Surrogate-model predictions

crystal & functional & remark & work of separation [J m⁻²] \\
\hline
film of niobium(111) on barium magnesium fluoride (010) & ML-estimated r²SCAN+rVV10 & this method failed a lab check: work of separation & 0.82 \\
film of Ti2InN(0001) on zirconium monogermanide (001) & ML-estimated r²SCAN+rVV10 & - & 3.72 \\
film of YCu5(10-10) on zirconium dodecaboride (100) & ML-estimated r²SCAN+rVV10 & - & 3.57 \\
film of Zr3AlN(010) on tantalum(110) & ML-estimated r²SCAN+rVV10 & - & 4.28 \\
film of holmium arsenide (100) on FeCo(110) & ML-estimated r²SCAN+rVV10 & - & 2.4 \\
Pnnm PtGe2(101) on Fd-3m Si(110) & ML-estimated r²SCAN+rVV10 & this method failed a lab check: work of separation & 2.35 \\
film of AlGaAs2(112) [zincblende (110)] on trigonal silicon nitride (10-10) & ML-estimated r²SCAN+rVV10 & - & 1.79 \\
film of antimony(0001) on nickel disilicide (110) & ML-estimated r²SCAN+rVV10 & - & 0.7 \\
film of Ti2AlC(0001) on magnesium cyanamide (11-20) & ML-estimated r²SCAN+rVV10 & this method failed a lab check: work of separation & 2.16 \\
film of Pt2Si3(0001) on Ba3SnO(111) & ML-estimated r²SCAN+rVV10 & - & 2.3 \\
film of BaZrN2(001) on bismuth oxychloride (001) & ML-estimated r²SCAN+rVV10 & - & 0.52 \\
P-6m2 NbN(10-10) on Pm-3m LaMg(111) & ML-estimated r²SCAN+rVV10 & - & 2.36 \\
film of Y2BiO2(001) on nickel(111) & ML-estimated r²SCAN+rVV10 & - & 2.94 \\
film of Pd2B(101) on indium(101) & ML-estimated r²SCAN+rVV10 & - & 2.19 \\
film of iron(111) on magnesium oxide (100) & ML-estimated r²SCAN+rVV10 & this method failed a lab check: work of separation & 0.92 \\
P63/mmc WSe2(0001) on P4/nmm LaOF(001) & ML-estimated r²SCAN+rVV10 & - & 0.28 \\